Approximate values: calculated results with some random noise added.

The approximate DFT (r2SCAN) prediction for the relative energy of the most stable configuration found at 4.33 Å separation (q = 0, closest pair set to zero) of the Ga–F complex (Ga_Ge–F_O) in rutile GeO₂ is about 0.26 eV.
At the approximate DFT (r2SCAN) level, the relative energy of the most stable configuration found at 5.91 Å separation (q = +2, closest pair set to zero) for the O–O complex (O_P–O_P) in InP is about 0.1 eV.
For the Zn–Al complex (Zn_Ga–Al_Ga) in GaInO₄Zn (P2/m, ordered alloy structure), we find the approximate DFT (r2SCAN) relative energy of the most stable configuration found at 4.51 Å separation (q = -1, closest pair set to zero) to be 0.1 eV.
Estimated relative energy of the most stable configuration found at 4.57 Å separation (q = +2, closest pair set to zero) for the Sn–S complex (Sn_Zn–S_O) in OZn (approximate DFT (r2SCAN)): 0.04 eV.
In the approximate DFT (r2SCAN) description of Hf on Al's site next to a vacancy of O in α-Al2O3 (R-3c), the relative energy of the most stable configuration found at 3.86 Å separation (q = +3, closest pair set to zero) is about -0.57 eV.
With approximate DFT (r2SCAN), the relative energy of the most stable configuration found at 2.95 Å separation (q = +3, closest pair set to zero) for the S–P complex (S_C–P_C) in C (Fd3̄m) (remark: P_C–S_C(+3) may not be converged) is -1.62 eV.
Entry for the Sn–Al complex (Sn_Ga–Al_Ga) in GaN: approximate DFT (r2SCAN) relative energy of the most stable configuration found at 4.5 Å separation (q = +1, closest pair set to zero) = about -0.08 eV.
Approximate DFT (r2SCAN) puts the relative energy of the most stable configuration found at 4.56 Å separation (q = -4, closest pair set to zero) for the Sr–Ca complex (Sr_Zr–Ca_Zr) in m-O₂Zr at about -0.21 eV.
The value we adopt for the approximate DFT (r2SCAN) relative energy of the most stable configuration found at 3.08 Å separation (q = -1, closest pair set to zero) of C on N's site next to Y on Al's site in wurtzite AlN (P63mc) is about -0.9 eV.
At the approximate DFT (r2SCAN) level, the relative energy of the most stable configuration found at 3.56 Å separation (q = 0, closest pair set to zero) for the P–N complex (P_Si–N_O) in zircon-type O₄SiZr is 0.88 eV.
In the case of the Sn–P complex (Sn_Ge–P_Si) in zincblende Si₀.₅Ge₀.₅ (F4̄3m, ordered alloy structure) (remark: P_Si–Sn_Ge(+1) can rearrange into a lower defect), the relative energy of the most stable configuration found at 4.6 Å separation (q = +1, closest pair set to zero) from approximate DFT (r2SCAN) is about 0.20 eV.
We report the approximate DFT (r2SCAN) relative energy of the most stable configuration found at 4.33 Å separation (q = +1, closest pair set to zero) for the vacancy–Ca complex (V_O–Ca_Al) in α-Al₂O₃ (R3̄c) as 1.08 eV.
For the Ti–F complex (Ti_Hf–F_O) in ordered Hf₀.₅Zr₀.₅O₂ (Pc, ordered alloy structure), approximate DFT (r2SCAN) gives the relative energy of the most stable configuration found at 4.81 Å separation (q = +1, closest pair set to zero) as about 0.1 eV.
[approximate DFT (r2SCAN)] The relative energy of the most stable configuration found at 3.23 Å separation (q = +1, closest pair set to zero) for the P–C complex (P_N–C_Ga) in GaN (remark: C_Ga–P_N(+1) can rearrange into a lower defect; C_Ga–P_N can rearrange into a lower defect) is 2.3 eV.
We consider the vacancy–Sn complex (V_O–Sn_In) in c-In₂O₃, for which the approximate DFT (r2SCAN) relative energy of the most stable configuration found at 4.3 Å separation (q = +3, closest pair set to zero) is -0.36 eV.
Using approximate DFT (r2SCAN), we find that the relative energy of the most stable configuration found at 4.84 Å separation (q = 0, closest pair set to zero) for the Te–Be complex (Te_As–Be_Ga) in CuAu-I ordered In₀.₅Ga₀.₅As (ordered alloy structure) is about 0.16 eV.
Result for the P–O complex (P_C–O_C) in 4H-CSi (P6₃mc), approximate DFT (r2SCAN) level, relative energy of the most stable configuration found at 4.35 Å separation (q = +3, closest pair set to zero): about -0.17 eV.
The approximate DFT (r2SCAN) number for the relative energy of the most stable configuration found at 3.61 Å separation (q = +1, closest pair set to zero) of the O–Ga complex (O_C–Ga_Si) in 4H-CSi is about 0.9 eV.
